However they are worded, all statements below give machine-learned estimates of the named method's results, not calculations or measurements. Some random noise has been added.

The predicted impurity-modified work of separation for a layer of Pd(111) on a substrate of HfO2(110) (polar orthorhombic hafnia type) with 6.8 atoms of P per square nanometre sandwiched between them (remark: not checked against measurements), using ML-r2SCAN, is 0.62 J/m2.
Note that the ML-HSE06 complex binding energy for neutral defects (> 0 is attractive) for Mg on Sn's site next to Ti on Sn's site in rutile SnO2 (P42/mnm) is about 0.70 eV.
For reference, the ML-r2SCAN best-site segregation energy for an extra Mn atom between lattice sites at the interface that Ge(110) forms with ZrSi2 (remark: an idealized interface) is about -4.1 eV.
In the ML-HSE06 description of an As_O-Mo_i pair in monoclinic HfO2, the E_b (energy released on pairing) for neutral defects is 3.49 eV.
Method: ML-HSE06; property: vacancy-dopant cluster binding energy (amount by which the neutral cluster lies below all its isolated neutral parts); structure: a monovacancy with two Sb and one Mg substituted in its first shell in diamond-cubic germanium; value: 5.1 eV.
Our ML-r2SCAN estimate of the separation energy per unit area (after relaxation, impurity kept on the side that minimizes the energy) for Au(111) bonded to rock salt-structured TiN(001) with an amount of H equivalent to 1/4 ML in between (remark: not checked against measurements) is 0.8 J/m2.
Entry for the Co_i defect at the buried interface of Pt7Cu (relaxed from COD 9017665)-covered Si(110) (remark: an idealized interface): ML-r2SCAN best-site segregation energy = -1.84 eV.
ML-HSE06 | a P–Ag defect pair (P_Ge–Agᵢ) in diamond-cubic germanium (#227) | binding energy Eb (neutral pair from neutral constituents, isolated defects minus complex) | 0.3 eV
System: interstitial Au next to interstitial Pd in zinc-blende SiGe (F-43m, an ordered alloy); functional: ML-HSE06; binding energy (positive if they attract) (between neutral defects): about 1.0 eV.
When an interface between LaNi3 and Si(111) containing one B atom in an interstitial position (remark: an idealized interface) is treated with ML-r2SCAN, the segregation energy (energy change on moving the dopant from inside the semiconductor to its most stable interface site) is about -3.7 eV.
The predicted dopant segregation energy for the Os (hcp)/Ge(111) interface with a single Ta interstitial (remark: an idealized interface), using ML-r2SCAN, is -2.79 eV.
Modelling the Zr3Si2 (U3Si2 type)/Ge(110) heterointerface hosting substitutional Mg on the Ge site (remark: an idealized interface) with ML-r2SCAN, one finds that the interface segregation energy is -1.48 eV.
